Surrogate-model predictions

| Formula | Method | Remark | Work of separation [J m-2] |
|---|---|---|---|
| AlTi4N3(0001)/magnesium silicon nitride (010) | ML-predicted r²SCAN+rVV10 | this method failed a lab check: work of separation | 3 |
| rhodium(110)/LiTl(100) | ML-predicted r²SCAN+rVV10 | - | 3 |
| hexagonal yttrium disilicide (10-10)/Cu3Sn(021) | ML-predicted r²SCAN+rVV10 | - | 2 |
| VRh3(100)/calcium tungstate (001) | ML-predicted r²SCAN+rVV10 | this method failed a lab check: work of separation | 2 |
| potassium(100)/scandium dodecaboride (110) | ML-predicted r²SCAN+rVV10 | - | 1.5 |
| silver(111)/potassium phosphide (0001) | ML-predicted r²SCAN+rVV10 | this method failed a lab check: work of separation | 0.6 |
| silicon ditelluride (0001)/Nb4O5(100) | ML-predicted r²SCAN+rVV10 | - | 2.4 |
| LaPd3(111)/Nb2AlC(0001) | ML-predicted r²SCAN+rVV10 | - | 3.8 |
| Pm-3n V3Sb(110) on Pm-3m LaPb3(110) | ML-predicted r²SCAN+rVV10 | - | 3.1 |
| Hf2Ge(211)/Pt2Te3(0001) | ML-predicted r²SCAN+rVV10 | - | 1.4 |
| P63/mmc TiSe(10-10) on Pm-3m ScPt3(110) | ML-predicted r²SCAN+rVV10 | - | 2.7 |
| body-centered cubic tungsten(110)/yttrium iodide (0001) | ML-predicted r²SCAN+rVV10 | this method failed a lab check: work of separation | 0.3 |
| F-43m TiPtSn(110) on Fm-3m ZrO2(110) | ML-predicted r²SCAN+rVV10 | - | 2 |
| PtIn2(110)/nickel monoboride (010) | ML-predicted r²SCAN+rVV10 | - | 2.2 |
| I4/mmm Ca4As2O(001) on F-43m YPtSb(110) | ML-predicted r²SCAN+rVV10 | - | 1.1 |
| A15 tungsten(100)/indium monoselenide (0001) [P63/mmc] | ML-predicted r²SCAN+rVV10 | this method failed a lab check: work of separation | 1.9 |
| platinum(110)/Cu3Al(100) | ML-predicted r²SCAN+rVV10 | - | 4.2 |
| rubidium pentasulfide (001)/ruthenium diantimonide (101) | ML-predicted r²SCAN+rVV10 | - | 0.9 |
| PtSb(10-10)/copper germanide (100) | ML-predicted r²SCAN+rVV10 | - | 1.4 |
| MgCu2(100)/osmium(0001) | ML-predicted r²SCAN+rVV10 | - | 3.6 |
| Zr2Se(010)/vanadium(110) | ML-predicted r²SCAN+rVV10 | - | 3.5 |
| chromium aluminum carbide (10-10)/thorium monophosphide (100) | ML-predicted r²SCAN+rVV10 | - | 1.6 |
| Pnma PtGe(001) on Fm-3m ScAs(100) | ML-predicted r²SCAN+rVV10 | - | 1.3 |
| vanadium monoboride (010)/dicalcium silicide (100) | ML-predicted r²SCAN+rVV10 | this method failed a lab check: work of separation | 2.4 |